Properties predicted by machine learning for materials that may not exist.

Calculations on PaHg18BiPb3Se28 (P21/c) with ML-r²SCAN+rVV10 yield a bulk elastic modulus of 35.4 GPa.